an ML model of a dielectric-dependent hybrid + SOC predicts that SrSnO3/NaNbO3 on SrTiO3(001) (remark: this method failed a lab check) has an electron barrier from the first layer into the second of -0.74 eV. ML-r2SCAN+U predicts that Ti4V9FeBi2O33 (space group P21/c) has a predicted band gap of 0.74 eV.